Estimated by a model fitted to DFT

## Pd(111) on ScN(001) (rock salt structure)
ML-estimated r2SCAN+rVV10 results
remark: this method failed its lab check
work of separation W_sep: 2.16 J/m2

## tetragonal YPO4(110) on top of cubic BaZrO3(100)
ML-estimated r2SCAN+rVV10 results
work of separation W_sep: 1.1 J/m2

## R-3 BaSnF6(10-10) on P42/mmc PtS(101)
ML-estimated r2SCAN+rVV10 results
work of separation W_sep: 0.5 J/m2

## tetragonal NbAs(001) on top of cubic V3Ge(100)
ML-estimated r2SCAN+rVV10 results
work of separation W_sep: 5.29 J/m2

## Ta-ended Ta2AlC(0001) with a Cu(001) overlayer
ML-estimated r2SCAN+rVV10 results
remark: this method has passed no lab check, and failed one on pairs that react
work of separation W_sep: 4.62 J/m2

## MgCu2-type ScNi2(111) on top of D019 Ti3Al(0001)
ML-estimated r2SCAN+rVV10 results
work of separation W_sep: 4.74 J/m2

## R-3m KLaTe2(10-14) on Pn-3m SiC2N4(100)
ML-estimated r2SCAN+rVV10 results
work of separation W_sep: 0.52 J/m2

## CaF2(110) with a Hf(0001) overlayer
ML-estimated r2SCAN+rVV10 results
remark: this method failed a lab check: a work of adhesion's change between two substrates
work of separation W_sep: 0.97 J/m2

## B1 NdTe(100) on top of orthorhombic NiSi(001)
ML-estimated r2SCAN+rVV10 results
work of separation W_sep: 1.68 J/m2

## VB(101) with a TiAl(101) overlayer
ML-estimated r2SCAN+rVV10 results
remark: this method has passed no lab check, and failed one on pairs that react
work of separation W_sep: 4 J/m2

## P63/mmc MnAs(10-10) on I4/mmm MoSi2(110)
ML-estimated r2SCAN+rVV10 results
work of separation W_sep: 1.95 J/m2

## body-centered cubic Mo(100) on top of cubic Laves phase LuIr2(110)
ML-estimated r2SCAN+rVV10 results
work of separation W_sep: 5.19 J/m2

## tetragonal Hf2Si(101) on top of rhombohedral KLaO2(10-14)
ML-estimated r2SCAN+rVV10 results
remark: this method failed a lab check: work of separation
work of separation W_sep: 1.02 J/m2

## orthorhombic MoP2(021) on top of orthorhombic Ni2Si(001)
ML-estimated r2SCAN+rVV10 results
work of separation W_sep: 2.99 J/m2

## 3C-Ag(111) on top of orthorhombic LaInO3(110)
ML-estimated r2SCAN+rVV10 results
remark: this method failed a lab check: work of separation
work of separation W_sep: 0.86 J/m2

## P6/mmm LaZn5(11-21) on P63/mmc MnSb(10-10)
ML-estimated r2SCAN+rVV10 results
work of separation W_sep: 1.72 J/m2

## cubic CeO2(110) on top of orthorhombic perovskite YScO3(100)
ML-estimated r2SCAN+rVV10 results
work of separation W_sep: 1.56 J/m2

## Pmn21 Ag3AsS4(010) on Pmn21 Cu2CdGeS4(010)
ML-estimated r2SCAN+rVV10 results
work of separation W_sep: 0.72 J/m2

## rhombohedral InF3(0001) on top of loellingite FeAs2(010)
ML-estimated r2SCAN+rVV10 results
work of separation W_sep: 0.36 J/m2

## hexagonal Nb4AlC3(0001) on top of tetragonal SrAu2O4(112)
ML-estimated r2SCAN+rVV10 results
remark: this method failed a lab check: work of separation
work of separation W_sep: 5.48 J/m2

## B2 TmTl(110) on top of rhombohedral MnTiO3(0001)
ML-estimated r2SCAN+rVV10 results
remark: this method failed a lab check: work of separation
work of separation W_sep: 2.03 J/m2

## face-centered cubic Pd(100) on top of rhombohedral MoB2(10-14)
ML-estimated r2SCAN+rVV10 results
work of separation W_sep: 4.02 J/m2

## Fm-3m Pb(111) on P6/mmm YCo5(10-10)
ML-estimated r2SCAN+rVV10 results
work of separation W_sep: 2.6 J/m2

## A15 Cr3Si(100) on top of tetragonal MgF2(110)
ML-estimated r2SCAN+rVV10 results
remark: this method failed a lab check: work of separation
work of separation W_sep: 0.8 J/m2

## hexagonal MoTe2(0001) on top of scheelite HfGeO4(112)
ML-estimated r2SCAN+rVV10 results
work of separation W_sep: 0.52 J/m2

## cubic TaIr3(100) on top of cubic RbF(100)
ML-estimated r2SCAN+rVV10 results
remark: this method failed a lab check: work of separation
work of separation W_sep: 1.05 J/m2

## orthorhombic YSi(010) on top of cubic ScAl3(111)
ML-estimated r2SCAN+rVV10 results
work of separation W_sep: 1.81 J/m2

## D0a Cu3Al(100) on top of cubic Laves phase LuIr2(111)
ML-estimated r2SCAN+rVV10 results
work of separation W_sep: 4.04 J/m2

## trigonal Ti6O(0001) on top of face-centered cubic Pt(111)
ML-estimated r2SCAN+rVV10 results
work of separation W_sep: 6.44 J/m2

## orthorhombic HfSi(001) on top of tetragonal TaO2(110)
ML-estimated r2SCAN+rVV10 results
work of separation W_sep: 2.06 J/m2

## hexagonal LiPd(0001) on top of hexagonal Ru(10-10)
ML-estimated r2SCAN+rVV10 results
work of separation W_sep: 3.59 J/m2

## Fm-3m Ir(100) on Pnma Ni2Ge(100)
ML-estimated r2SCAN+rVV10 results
work of separation W_sep: 4.09 J/m2